Note: every value here is a machine-learned estimate of the named method's result; none was calculated or measured. Some random noise has been added.

The work of separation (relaxed, with the impurity staying on whichever surface gives the lower energy) that ML-estimated r2SCAN+rVV10 assigns to Ru(0001) on B-ended aluminium diboride-type ScB2(11-21) with 1/3 ML of Mn between them (remark: this method has passed no lab check, and failed one on pairs that react) is 4.9 J/m².
Density functional theory with ML-estimated r2SCAN+rVV10 puts the interfacial work of separation (both surfaces relaxed, impurity retained by the one that binds it more strongly) for the Pt(111)/corundum-type In2O3(11-20) interface with 4.4 atoms of N per square nanometre (remark: this method failed a lab check: a work of adhesion's change between two substrates) at 0.86 J/m2.
Turning to the Cu3Au(111)/rock salt-type MgO(001) interface with a sheet density of 3.0e14 S atoms per cm² (remark: not checked against measurements), the ML-estimated r2SCAN impurity-modified work of separation amounts to about 0.3 J/m².
ML-estimated r2SCAN+rVV10 predicts the relaxed work of separation (cost per unit area of detaching the film, with the impurity on the more favourable face) for the interface between Os(0001) and delafossite-type PtCoO2(01-12) containing 5.8e14 F atoms per square centimetre (remark: this method has passed no lab check, and failed one on pairs that react) to be 1.43 J/m2.
What does ML-estimated r2SCAN give for the relaxed separation energy per unit area of the Fe(110)/rutile-type ZnF2(110) stack with 9.7e14 B atoms per square centimetre between the layers (remark: not checked against measurements)? about 0.02 J/m².
Note on an interface holding an amount of Cl equivalent to 0.36 ML between Pt(111) and rock salt-type LiCl(110) (remark: not checked against measurements): relaxed work of separation (impurity left on the energetically preferred surface) with ML-estimated r2SCAN is 0.1 J/m2.
System: the NiAl(110)-on-rhenium diboride-type ReB2(10-10) interface carrying S at a coverage of 0.19 ML (remark: this method has passed no lab check, and failed one on pairs that react); functional: ML-estimated r2SCAN+rVV10; relaxed work of separation (cost per unit area of detaching the film, with the impurity on the more favourable face): 1.74 J/m2.
Question: For the Ag(111)/Mo-ended A15-type Mo3Si(001) junction incorporating O at an areal density of 13.3 nm^-2 (remark: not checked against measurements), what is the film-substrate work of separation (including relaxation, with the impurity remaining on the surface where it is more stable) in ML-estimated r2SCAN? Answer: about 0.4 J/m².
As for Au(001)/rutile-type OsO2(110) with a sheet density of 7.5e14 S atoms per cm² between film and substrate (remark: not checked against measurements), the relaxed separation work with ML-estimated r2SCAN comes out at 0.49 J/m2.
Result for Ni(001)/delafossite-type PdCoO2(01-12) with O impurities at 9.4e14 cm⁻² between film and substrate (remark: not checked against measurements), ML-estimated r2SCAN level, relaxed adhesion energy (work per area to split the interface, minimized over which surface keeps the impurity): 1.3 J/m².
Method: ML-estimated r2SCAN; property: relaxed work of adhesion; structure: a film of Au(111) on rhombohedral oxyfluoride-type YOF(0001) with 6.0e14 atoms/cm² of Zr at the interface (remark: not checked against measurements); value: 0.4 J/m².
Entry for W(110) in contact with B-ended aluminium diboride-type ScB2(11-21) across an interface containing F at 0.67 monolayer coverage (remark: this method has passed no lab check, and failed one on pairs that react): ML-estimated r2SCAN+rVV10 work of separation (relaxed, with the impurity staying on whichever surface gives the lower energy) = 0.92 J/m².
